monoclinic MgWO4(010) on top of B1 MgO(100), lattice match 2
functional: ML-r²SCAN+rVV10 with HSE06 band edges
band offset VBM(MgWO4) − VBM(MgO): -1.39 eV

cubic Ca3SnO(110) on top of zincblende MgTe(110)
functional: ML-r²SCAN+rVV10 with HSE06 band edges
band offset VBM(Ca3SnO) − VBM(MgTe): 2.85 eV